The following values are all machine-learning estimates of the named functional's results, rather than calculations or measurements. Some random noise has been added.

Evaluating the relaxed work of separation (cost per unit area of detaching the film, with the impurity on the more favourable face) for the Mg(0001)/Ti$_{2}$N(111) (anti-rutile structure) junction incorporating C at a dose of 1.2e15 cm^-2 (remark: not checked against measurements) with ML-estimated DFT (r2SCAN) gives 2.1 J m⁻².
If you need the relaxed work of separation (impurity left on the energetically preferred surface) for the Au(001)-on-ReB$_{2}$(10$\bar{1}$0) (rhenium diboride structure) interface carrying N at an areal density of 3.1 nm^-2 (remark: not checked against measurements), ML-estimated DFT (r2SCAN) gives 1.9 J m⁻².
For the Mo(110)/Sr-terminated SrHfO$_{3}$(010) (orthorhombic perovskite structure) stack with 1.1e15 atoms/cm² of Zr between the layers (remark: this method failed a lab check: a work of adhesion's change between two substrates), the ML-estimated r2SCAN+rVV10 relaxed work of adhesion is about 1.33 J m⁻².
Within the ML-estimated DFT (r2SCAN) approximation, the relaxed interfacial work of separation for the Al(111)/B-terminated TaB$_{2}$(0001) (aluminium diboride structure) interface after the addition of a sheet density of 5.2e14 B atoms per cm² (remark: not checked against measurements) takes the value 1.70 J m⁻².
Within ML-estimated r2SCAN+rVV10, the relaxed film-substrate work of separation for the CuPd(110)/YF$_{3}$(001) (β-YF3 structure) stack with B impurities at 4.6e14 cm⁻² between the layers (remark: this method failed a lab check: a work of adhesion's change between two substrates) comes to 0.9 J m⁻².
For a system consisting of a layer of Ta(110) on a substrate of HfO$_{2}$(101) (tetragonal zirconia structure) with Ti at a coverage of 1/3 ML sandwiched between them (remark: not checked against measurements), the ML-estimated DFT (r2SCAN) work of separation is 1.3 J m⁻².
